Q: What does ML-DFT (r2SCAN) give for Y2W3Si4 (P21/c, no. 14)?
A: The shear modulus is 112 GPa.

Task: estimate the ML-r2SCAN+rVV10 result for Na2InBi5 (I4/mmm, no. 139).
Answer: plasma frequency 6.43 eV

Q: What does ML-DFT (r2SCAN) give for a (10-14) slab of Mg4MoS3O12 (R-3, no. 148)?
A: The ionization energy is 5.01 eV.

Q: What does ML-r2SCAN+rVV10 with HSE06 band edges give for the Pt(001)/CaTiO3(001) (orthorhombic perovskite structure) interface?
A: The electron barrier is 0.82 eV.

Q: What does ML-DFT (r2SCAN) give for RuPd4Pt5 (P4/mmm, no. 123)?
A: The bulk modulus is 236 GPa.

Task: estimate the ML-hybrid DFT (HSE06) result for Cs2Li2TiO4 (P-1).
Answer: predicted band gap 5.56 eV

Q: What does ML-DFT (r2SCAN) give for Na3LiTeO5 (P-1)?
A: The shear modulus is 45.4 GPa.

Task: estimate the ML-DFT (r2SCAN) result for Mn11Al16Pd2Pt (P4/mmm, no. 123).
Answer: predicted band gap 0.00 eV

Q: What does an ML model of a dielectric-dependent hybrid+SOC give for the junction between β-Al0.5In0.5GaO3 and β-Al1.5Ga0.5O3 (substrate: β-In0.25Ga1.75O3(010)) (remark: this method failed a lab check)?
A: The hole barrier from the first layer into the second is 0.32 eV.

Q: What does ML-r2SCAN+rVV10 give for Ba2CdNpS5 (Cmc21, no. 36) (at a temperature of 300 K)?
A: The isotopically pure lattice thermal conductivity is 1.87 W/(m K).

Task: estimate the ML-r2SCAN+rVV10 result for a (114) slab of RbCr4S5 (I4/mmm, no. 139).
Answer: surface energy 0.70 J/m2

Task: estimate the ML-r2SCAN+rVV10 with HSE06 band edges result for an AlGaAs2(100) [zincblende (110)]/NaMgAs(001) junction.
Answer: valence offset (film less substrate) -0.92 eV

Q: What does ML-r2SCAN+rVV10 give for Cmcm InBr(110) on Fd-3m MgRh2O4(100) (remark: this method failed a lab check)?
A: The work of separation is 1.86 J/m².

Q: What does ML-DFT (r2SCAN) give for NbV/a-SiO2 (remark: a learned potential made the glass)?
A: The unrelaxed work of separation is 2.38 J/m².

Q: What does ML-DFT (r2SCAN) give for AgReIn4 (C222, no. 21)?
A: The formation energy is 0.12 eV/atom.

Q: What does ML-hybrid DFT (HSE06) give for amorphous As14Ge5Te52Se29 (remark: a learned potential made the glass)?
A: The predicted gap without tail states is 1.48 eV.